# Machine-learning estimates for possibly hypothetical materials

We ran ML-r2SCAN with HSE06's shift on amorphous Si<sub>0.51</sub>Ti<sub>0.3</sub>La<sub>0.19</sub>O<sub>1.9</sub> (remark: a learned potential made the glass; this method failed a lab check) and found that its estimated Tauc gap is 4.55 eV.
When amorphous Zn78Sn15Hf7 oxide is calculated with ML-r2SCAN with HSE06's shift (remark: a learned potential made the glass; this method failed a lab check), the estimated Tauc gap is 2.42 eV.
We ran ML-r2SCAN with HSE06's shift on amorphous Zr<sub>0.82</sub>Bi<sub>0.18</sub>O<sub>1.91</sub> (remark: a learned potential made the glass; this method failed a lab check) and found that its estimated Tauc gap is 4.26 eV.
We ran ML-r2SCAN with HSE06's shift on amorphous Zr68Ta20Al9Si3 oxide (remark: a learned potential made the glass; this method failed a lab check) and found that its estimated Tauc gap is 4.97 eV.
When amorphous Al42B31Ga27 oxide is calculated with ML-r2SCAN with HSE06's shift (remark: a learned potential made the glass; this method failed a lab check), the estimated Tauc gap is 4.95 eV.
We ran ML-r2SCAN with HSE06's shift on amorphous silicon zirconium lanthanum oxynitride (Zr/(Si+Zr+La) = 0.21, La/(Si+Zr+La) = 0.21, N/(N+O) = 0.28) (remark: a learned potential made the glass; this method failed a lab check) and found that its estimated Tauc gap is 4.17 eV.
We ran ML-r2SCAN with HSE06's shift on amorphous Ge24Sn9Se55Te12 (remark: a learned potential made the glass; this method failed a lab check) and found that its estimated Tauc gap is 1.10 eV.
When amorphous Ag<sub>0.12</sub>Zr<sub>0.1</sub>Te<sub>0.64</sub>S<sub>0.14</sub> is calculated with ML-r2SCAN with HSE06's shift (remark: a learned potential made the glass; this method failed a lab check), the estimated Tauc gap is 0.53 eV.
When amorphous Ta<sub>0.35</sub>Ni<sub>0.19</sub>Ge<sub>0.43</sub>Se<sub>0.03</sub> is calculated with ML-r2SCAN with HSE06's shift (remark: a learned potential made the glass; this method failed a lab check), the estimated Tauc gap is 2.51 eV.
When amorphous Hf<sub>0.51</sub>Ti<sub>0.25</sub>Zr<sub>0.13</sub>Si<sub>0.11</sub>O<sub>2</sub> is calculated with ML-r2SCAN with HSE06's shift (remark: a learned potential made the glass; this method failed a lab check), the estimated Tauc gap is 4.37 eV.
We ran ML-r2SCAN with HSE06's shift on amorphous Al<sub>0.63</sub>Y<sub>0.28</sub>Hf<sub>0.09</sub>O<sub>1.55</sub> (remark: a learned potential made the glass; this method failed a lab check) and found that its estimated Tauc gap is 5.83 eV.
When amorphous Sn<sub>0.26</sub>La<sub>0.2</sub>Se<sub>0.54</sub> is calculated with ML-r2SCAN with HSE06's shift (remark: a learned potential made the glass; this method failed a lab check), the estimated Tauc gap is 1.52 eV.
We ran ML-r2SCAN with HSE06's shift on amorphous magnesium silicon oxynitride (Si/(Mg+Si) = 0.17, N/(N+O) = 0.5) (remark: a learned potential made the glass; this method failed a lab check) and found that its estimated Tauc gap is 3.24 eV.
When amorphous Si<sub>0.42</sub>B<sub>0.33</sub>Ge<sub>0.19</sub>Zn<sub>0.06</sub>O<sub>1.77</sub> is calculated with ML-r2SCAN with HSE06's shift (remark: a learned potential made the glass; this method failed a lab check), the estimated Tauc gap is 5.98 eV.
We ran ML-r2SCAN with HSE06's shift on amorphous aluminum silicon yttrium oxynitride (Si/(Al+Si+Y) = 0.29, Y/(Al+Si+Y) = 0.28, N/(N+O) = 0.2) (remark: a learned potential made the glass; this method failed a lab check) and found that its estimated Tauc gap is 4.99 eV.
When amorphous Al<sub>0.34</sub>Zr<sub>0.25</sub>Te<sub>0.23</sub>Ti<sub>0.18</sub>O<sub>1.83</sub> is calculated with ML-r2SCAN with HSE06's shift (remark: a learned potential made the glass; this method failed a lab check), the estimated Tauc gap is 4.06 eV.
We ran ML-r2SCAN with HSE06's shift on amorphous Zr<sub>0.56</sub>P<sub>0.28</sub>B<sub>0.16</sub>O<sub>2.06</sub> (remark: a learned potential made the glass; this method failed a lab check) and found that its estimated Tauc gap is 5.44 eV.
We ran ML-r2SCAN with HSE06's shift on amorphous In<sub>0.1</sub>Te<sub>0.04</sub>Se<sub>0.79</sub>S<sub>0.07</sub> (remark: a learned potential made the glass; this method failed a lab check) and found that its estimated Tauc gap is 1.23 eV.
When amorphous Hf<sub>0.72</sub>Zr<sub>0.2</sub>La<sub>0.08</sub>O<sub>1.96</sub> is calculated with ML-r2SCAN with HSE06's shift (remark: a learned potential made the glass; this method failed a lab check), the estimated Tauc gap is 5.35 eV.
When amorphous Zr<sub>0.47</sub>Hf<sub>0.39</sub>La<sub>0.14</sub>O<sub>1.93</sub> is calculated with ML-r2SCAN with HSE06's shift (remark: a learned potential made the glass; this method failed a lab check), the estimated Tauc gap is 5.25 eV.
We ran ML-r2SCAN with HSE06's shift on amorphous Ta<sub>0.55</sub>Ti<sub>0.31</sub>Bi<sub>0.14</sub>O<sub>2.21</sub> (remark: a learned potential made the glass; this method failed a lab check) and found that its estimated Tauc gap is 4.17 eV.
We ran ML-r2SCAN with HSE06's shift on amorphous hafnium lanthanum oxynitride (La/(Hf+La) = 0.43, N/(N+O) = 0.14) (remark: a learned potential made the glass; this method failed a lab check) and found that its estimated Tauc gap is 4.00 eV.
We ran ML-r2SCAN with HSE06's shift on amorphous Zr<sub>0.81</sub>Si<sub>0.16</sub>W<sub>0.03</sub>O<sub>2.03</sub> (remark: a learned potential made the glass; this method failed a lab check) and found that its estimated Tauc gap is 4.86 eV.
We ran ML-r2SCAN with HSE06's shift on amorphous Bi<sub>0.61</sub>Al<sub>0.39</sub>O<sub>1.5</sub> (remark: a learned potential made the glass; this method failed a lab check) and found that its estimated Tauc gap is 3.41 eV.